A fitted model's guesses (not first-principles results)

ML-r2SCAN run on YNi₄Pt₈ [No. 139], (112) surface finished: E_surf = 1.82 J m-2
ML-HSE06+D3 run on Hf₁₄Ti₃Al₇Ni₆S₄₂ [No. 11] finished: predicted band gap Eg = 0.79 eV
ML-r2SCAN run on Ag2InLaS4 [I-42m] (remark: without LO-TO splitting) finished: top zone-centre optical mode = 320 1/cm
ML-r²SCAN+rVV10 run on interface between Pt(111) and TaN-ended ε-TaN-structured TaN(0001) (remark: this method failed a lab check) finished: W_sep = 2.56 J m-2
ML-r²SCAN+rVV10, averaged at 300 K run on Nb3SnBi3Mo2O23 [R3m] finished: direction-averaged hole mass = 5.9 m₀
ML-r2SCAN run on Sm₂Mn₁₂P₇ [No. 174] (remark: 4f levels left out) finished: predicted band gap Eg = 0.00 eV
an ML model of a dielectric-dependent hybrid + spin-orbit coupling run on β-AlIn₀.₅Ga₀.₅O₃/β-Al₀.₅Ga₁.₅O₃, (001) orientation, at the in-plane lattice constant of β-Al₀.₅Ga₁.₅O₃ (remark: this method failed a lab check) finished: conduction band discontinuity ΔEc (positive if higher in β-Al₀.₅Ga₁.₅O₃) = 0.31 eV
an ML model of a dielectric-dependent hybrid + spin-orbit coupling run on Sr₀.₅Pb₀.₅Zr₀.₂₅Ge₀.₇₅O₃/PbTiO₃, (001) orientation, at the in-plane lattice constant of K₀.₅Ag₀.₅TaO₃ (remark: this method failed a lab check) finished: conduction band discontinuity ΔEc (positive if higher in PbTiO₃) = -0.87 eV
an ML model of a dielectric-dependent hybrid + spin-orbit coupling run on β-Ga₂O₃/β-Al₁.₅Ga₀.₅O₃, (010) orientation, at the in-plane lattice constant of β-Al₁.₂₅In₀.₅Ga₀.₂₅O₃ (remark: this method failed a lab check) finished: valence band discontinuity ΔEv (positive if higher in β-Ga₂O₃) = 0.15 eV
ML-PBEsol run on Hf₃V₁₀B₁₆ [No. 129] finished: bulk modulus B0 = 274 GPa
ML-r²SCAN+rVV10 run on amorphous Ge26As23Te41Si10 (remark: a learned potential made the glass) finished: elastic modulus = 26.2 GPa
ML-r²SCAN+rVV10 run on ZrAsTe [No. 129], (001) surface finished: workfunction = 4.80 eV